Rough figures, taken from calculations and perturbed at random

wurtzite ZnO, nearest-neighbour pair of S substituting for O and the Li-on-Zn substitution | approximate HSE06 (remark: Li_Zn–S_O(+5) can rearrange into a lower defect; Li_Zn–S_O(+5) may not be converged; a level of Li_Zn(0) may be missing; Li_Zn probably holds its hole too weakly here; the host may rearrange around S_O(+2)) | pair binding energy (Li_Zn(0) + S_O(+2) + 3 h⁺ → Li_Zn–S_O(+5)) 3.49 eV
monoclinic HfO2, nearest-neighbour pair of the In-on-Hf substitution and Ti on the Hf sublattice | approximate HSE06 | binding energy (positive if they attract) (In_Hf(-1) + Ti_Hf(-1) → In_Hf–Ti_Hf(-2)) 0.09 eV
rutile GeO2, one Sb atom in place of a host Ge atom and the As-on-Ge substitution on neighbouring sites | approximate HSE06 | +2/0 level below the conduction band minimum 0.53 eV
3C-SiC, Cl in place of one C atom | approximate HSE06 | thermodynamic charge transition level (+2/+1) from the valence band 1.96 eV
GaN, interstitial P atoms with charge +3, wurtzite | approximate HSE06 | energy barrier for diffusion (excluding formation) (within the (0 0 1) plane) 1.43 eV
Hf0.5Zr0.5O2 in hafnia's polar orthorhombic form, with Hf and Zr in alternate (001) planes, N on the O sublattice adjacent to N on the O sublattice | approximate HSE06 | location of ε(+2/+1) above the valence band edge 2.48 eV
alpha-quartz SiO2 [P3221], Hf_Si-Li_i complex | approximate HSE06 | binding energy at E_F = the valence band's top 0.1 eV
AlAs [F-43m], Sb_As-V_As pair [-1], zinc-blende | approximate HSE06 | activation energy for migration (in all three dimensions) 2.88 eV